Surrogate-model predictions

surrogate HSE06 predicts that an extra, interstitial nitrogen atom beside a Nb_Al substitution in w-AlN has a binding energy for Nb_Al(+2) + N_i(-1) → Nb_Al–N_i(+1) of 2.61 eV.
ML-estimated HSE06 gives a single Te atom replacing Si adjacent to an interstitial Co atom in silicon (remark: shallow levels aren't counted) a transition level for +1/0 relative to the VBM of 1.1 eV.
ML-estimated r2SCAN predicts that Br in interstitial configuration in the +1 charge state in CaF2 [Fm-3m] (fluorite-type) has a kinetic barrier to long-range diffusion of 1.12 eV.
surrogate HSE06 gives vacancy-assisted Cd on In sites (with V_In) carrying total charge -4 in In2O3 [Ia-3] (bixbyite) a migration energy of 2.06 eV.